Surrogate-model predictions for known or invented materials (not calculations):

We ran ML-r²SCAN on Dy$_9$Y$_3$Cr$_4$Ir$_4$ (P$\bar{6}$2m, No. 189) and found that its shear modulus G is 29.8 GPa.
We ran ML-r²SCAN on ScSi$_3$N$_5$ (P2$_1$/m, No. 11) and found that its static k value is 13.4.